Machine-learning estimates, not calculations

Compound	Method	Remark	Result
Te4O9(0001) on BaSi2O5(100)	estimated r²SCAN+rVV10	-	separation work 0.6 J/m2
Cmcm BaPd(111) on Fm-3m ZrO2(111)	estimated r²SCAN+rVV10	this method failed a lab check: work of separation	separation work 0.84 J/m2
Fm-3m GeTe(100) on F-43m GaSb(100)	estimated r²SCAN+rVV10	-	separation work 0.83 J/m2
R-3m PdCoO2(01-15) on I4/mcm Mo2B(211)	estimated r²SCAN+rVV10	-	separation work 3.55 J/m2
YIr2(110) on CaF2(110)	estimated r²SCAN+rVV10	this method failed a lab check: work of separation	separation work 1.16 J/m2
P6/mmm YSi2(11-20) on P-6m2 LiPd(10-10)	estimated r²SCAN+rVV10	-	separation work 2.74 J/m2
Nb(110)/orthorhombic perovskite-structured NaTaO3(001)	estimated r²SCAN+rVV10	this method failed a lab check: a work of adhesion's change between two substrates	ideal work of separation (W_sep) 1.9 J/m2
Na3AgO2(001) on GaP(100)	estimated r²SCAN+rVV10	-	separation work 1.17 J/m2
Cu6Sn5(100) on Mo3Ge(110)	estimated r²SCAN+rVV10	-	separation work 3.64 J/m2
Ho(0001) on Ba3Nb2O8(0001)	estimated r²SCAN+rVV10	this method failed a lab check: work of separation	separation work 1.2 J/m2
ZrSi2(010) on tetragonal HfO2(100)	estimated r²SCAN+rVV10	this method failed a lab check: work of separation	separation work 1.83 J/m2
P63/mmc PtSn(10-10) on P213 CoSi(111)	estimated r²SCAN+rVV10	-	separation work 2.62 J/m2
Rh2S3(100) on BaSnO3(110)	estimated r²SCAN+rVV10	-	separation work 1.29 J/m2
TaNi2(001) on TmMg(110)	estimated r²SCAN+rVV10	-	separation work 3.86 J/m2
TiTc(100) on YMg(100)	estimated r²SCAN+rVV10	-	separation work 3.52 J/m2
MoSi2(110) on HfSi(001)	estimated r²SCAN+rVV10	-	separation work 3 J/m2